Surrogate-model predictions

{"formula": "monoclinic HfO2", "sg": "P21/c", "case": "Re on Hf's site next to Y on Hf's site", "xc": "estimated HSE", "remark": "shallow levels aren't counted", "(−2/−3) charge transition level above the VBM [eV]": 5.37}